Nb2PtS5 in C2/m by ML-r2SCAN → intraband plasma frequency 1.08 eV
La8Zn2Al in C2/m by ML-r2SCAN → intraband plasma frequency 2.38 eV
Zn5CN2 in C2/c by ML-r2SCAN → intraband plasma frequency 1.56 eV
Mn5Fe13Si2Ge in C2 by ML-r2SCAN → intraband plasma frequency 2.54 eV